Surrogate-model predictions

copper diselenide (010)/BaMoO3(111) by surrogate r²SCAN+rVV10 => work of separation 2.43 J/m²
NaHoS2(0001)/tetragonal barium titanate (100) by surrogate r²SCAN+rVV10 => work of separation 0.88 J/m²
YPd3(111)/Ag3Sn(021) by surrogate r²SCAN+rVV10 => work of separation 2.54 J/m²
trinickel phosphide (100)/copper diselenide (101) by surrogate r²SCAN+rVV10 => work of separation 2.01 J/m²
Cmcm Pd3S(001) on P-6m2 WC(11-20) by surrogate r²SCAN+rVV10 => work of separation 3.4 J/m²
beryllium selenide (110)/cubic hafnium oxide (110) by surrogate r²SCAN+rVV10 => work of separation 1.82 J/m²
NbRuSb(110)/arsenic triselenide (010) by surrogate r²SCAN+rVV10 => work of separation 1.31 J/m²
Fm-3m Ni(100) on P-3m1 TiTe2(0001) by surrogate r²SCAN+rVV10 => work of separation 1.69 J/m²
NaTmS2(10-14)/rhombohedral molybdenum disulfide (0001) by surrogate r²SCAN+rVV10 => work of separation 0.34 J/m²
gold(111)/lithium hexafluorozirconate (20-21) by surrogate r²SCAN+rVV10 (remark: this method failed a lab check: work of separation) => work of separation 0.21 J/m²
Pnma HfSi(001) on Fm-3m NiSi2(111) by surrogate r²SCAN+rVV10 => work of separation 2.89 J/m²
V2GaC(0001)/hexagonal molybdenum ditelluride (0001) by surrogate r²SCAN+rVV10 (remark: this method failed a lab check: work of separation) => work of separation 1.79 J/m²
platinum(II) sulfide (101)/indium tantalate (11-1) by surrogate r²SCAN+rVV10 => work of separation 1.19 J/m²
iridium(111)/sodium(110) by surrogate r²SCAN+rVV10 => work of separation 1.88 J/m²
LaZn(110)/Ag2BaSnS4(001) by surrogate r²SCAN+rVV10 (remark: this method failed a lab check: work of separation) => work of separation 1.81 J/m²
α-W(110)/HfW2(100) by surrogate r²SCAN+rVV10 => work of separation 5.71 J/m²